Machine-learning estimates, not calculations

[ML-estimated r2SCAN+rVV10] tetragonal BaTiO3(210)/rhombohedral SrZrN2(10-14) interface: work of separation = 1.57 J/m²